1L-PbI2 in contact with VSe2; ML-r2SCAN+rVV10; unrelaxed W_sep 0.20 J/m2
Sr2V2O7 (space group C2/m), point defect F_O; ML-HSE06 (remark: further charges may be stable); E(0/+) - E_VBM 3.09 eV
Zr4Fe4Si7 (space group I4/mmm); ML-r²SCAN (remark: without LO-TO splitting); maximum zone-center phonon frequency (no LO-TO splitting) 453 cm^-1
Na3Pt7B2 (space group R-3m), (10-11) surface; an ML model of the study of adsorption in HSE06 (starting from r2SCAN's structures); energy of hydrogen adsorption with the Heyd–Scuseria–Ernzerhof (HSE06) functional -0.82 eV